LiMn2In (Fm-3m) by ML-DFT-r2SCAN -> shear modulus 37.7 GPa
CaMg6Zn4 (P-6m2) by ML-DFT-r2SCAN -> shear modulus 26.6 GPa
CdIn4P4S (R3m) by ML-r²SCAN+rVV10 -> shear modulus 30.0 GPa
Th2HTe3 (Pnma) by ML-DFT-r2SCAN -> shear modulus 31.7 GPa